Machine-learning estimates, not calculations

Crystal, Theory, Remark, Work of separation [J/m²]
MoN(11-20) on LiPd(10-11), surrogate r²SCAN+rVV10, -, 3.2
P4/mmm CoPt(100) on Pbam Ru5Si3(110), surrogate r²SCAN+rVV10, -, 4.3
BaAgSb(10-10) on InSb(110), surrogate r²SCAN+rVV10, -, 0.8
CsF(110) on Zn2SnO4(001) [spinel (100)], surrogate r²SCAN+rVV10, -, 1.3
Ti4O5(001) on InSb(100), surrogate r²SCAN+rVV10, this method failed a lab check: work of separation, 1
YAg(110) on TiSi2(021) [Cmcm], surrogate r²SCAN+rVV10, -, 2.8
V3Si(110) on IrP3(110), surrogate r²SCAN+rVV10, this method failed a lab check: work of separation, 4.8
Re(10-10) on SrGa4(103), surrogate r²SCAN+rVV10, -, 2.9
Ni2Si(101) on PtSi(100), surrogate r²SCAN+rVV10, -, 3.3
TaSi2(10-10) on Na(110), surrogate r²SCAN+rVV10, -, 1.3
V3Si(111) on Ca4Sb2O(001), surrogate r²SCAN+rVV10, this method failed a lab check: work of separation, 1.4
hexagonal Co(10-11) on Te(10-10), surrogate r²SCAN+rVV10, this method failed a lab check: work of separation, 2
SrSi6N8(100) on Ca2Si(100), surrogate r²SCAN+rVV10, -, 2.1
SrSn(010) on ErMg(111), surrogate r²SCAN+rVV10, -, 1.3
Na2S(110) on CsPbCl3(110), surrogate r²SCAN+rVV10, -, 0.5
SrIn2O4(100) on ScCl3(0001), surrogate r²SCAN+rVV10, -, 0.3
MgAg(111) on CaS(100), surrogate r²SCAN+rVV10, this method failed a lab check: work of separation, 0.8
Sb2Te(0001) on HfS2(0001), surrogate r²SCAN+rVV10, this method failed a lab check: work of separation, 0.3
Ti(0001)/SrO-terminated SrTiO3(001) interface, surrogate r²SCAN+rVV10, this method failed a lab check: a work of adhesion's change between two substrates, 1.6
Na(110)/YOF(0001) interface, surrogate r²SCAN+rVV10, this method failed a lab check: a work of adhesion's change between two substrates, 0.5
P21/m HfSe3(001) on P4/nmm LaCuOS(001), surrogate r²SCAN+rVV10, -, 0.7
V(110) on Nb2GaC(10-10), surrogate r²SCAN+rVV10, -, 3.3
Fd-3m SrPd2(111) on P63/mmc NbSe2(0001), surrogate r²SCAN+rVV10, -, 1.7
LaCuO2(11-20) on BaMg2P2(0001), surrogate r²SCAN+rVV10, -, 0.9
NiFe2O4(100) [spinel (110)] on BeS(110), surrogate r²SCAN+rVV10, -, 1.5
Cu2SnTe3(010) on K2S(111), surrogate r²SCAN+rVV10, this method failed a lab check: work of separation, 0.3
Co2MnSi(110) on FePt(101), surrogate r²SCAN+rVV10, -, 4
P6422 TaSi2(0001) on I4/mmm In(001), surrogate r²SCAN+rVV10, -, 1.8
Li(110)/TaN-terminated ε-TaN-structured TaN(0001) interface, surrogate r²SCAN+rVV10, "this method has passed no lab check, and failed one on pairs that react", 2.9
cubic CdS(110) on rhombohedral Al2O3(0001), surrogate r²SCAN+rVV10, -, 1
Hf5Al3N(10-11) on Ti6Ge5(011), surrogate r²SCAN+rVV10, -, 3.8
Cu3Au(100) on TiGe2(010), surrogate r²SCAN+rVV10, -, 2.9